Learned estimates of DFT results for materials that may not exist.

Calculations on the interface of In₀.₆₈₇₅Al₀.₃₁₂₅Sb with Hg₀.₆₈₇₅Cd₀.₃₁₂₅Se₀.₁₈₇₅Te₀.₈₁₂₅, pseudomorphic on CdS₀.₁₈₇₅Te₀.₈₁₂₅(110) with ML-HSE06 with spin–orbit coupling (remark: this method failed a lab check) yield a ΔEc (second layer relative to the first layer) of -0.8 eV.